Approximate values: calculated results with some random noise added.

Density functional theory with approximate r²SCAN with hybrid band edges puts the conduction band discontinuity (barrier for electrons) for an a-Hf0.8Al0.2O1.9/SiGe3 gate stack (remark: a learned potential made the glass; this method failed its lab check) at 2.62 eV.
The approximate r²SCAN+rVV10 with HSE06 band edges VBO (CdPSe3 relative to SnSe2) for SnSe2 on CdPSe3 (remark: this method failed a lab check: barrier for holes) is 0.1 eV.
Using approximate r²SCAN+rVV10 with HSE06 band edges, we find that the CBO (Mo0.75W0.25S2 relative to SiH) for a vertical Mo0.75W0.25S2/SiH heterostructure of monolayers is about -1.33 eV.
For β-(Al0.125Ga0.875)2O3/β-Al0.75In0.5Ga0.75O3 on β-Ga2O3(001), the CBO (β-Al0.75In0.5Ga0.75O3 relative to β-Al0.25Ga1.75O3) at the approximate dielectric-dependent hybrid + spin-orbit coupling level of theory is 0.0 eV.
Approximate hybrid DFT (HSE06) | selenium replacing germanium or silicon at the interface of Si0.5Ge0.5 grown on (001)-oriented germanium (incorporated dose: 1.55x10^14 at/cm2) (remark: the alloy is an ordered stand-in) | E_seg (relative to bulk Si0.5Ge0.5) | about 0.04 eV
When the Va_O–Va_O complex in hexagonal La2O3 is treated with approximate hybrid DFT (HSE06), the complex binding energy (positive means attraction) for (Va_O-Va_O)^{+2} from Va_O^{+1} + Va_O^{+1} is -0.2 eV.
Based on approximate hybrid DFT (HSE06), the energy of segregation from the silicon interior to the interface for substitutional S on Ge or Si sites at the Ge/Si(001) interface (incorporated dose: 1.69x10^14 at/cm2) is estimated at 0.0 eV.
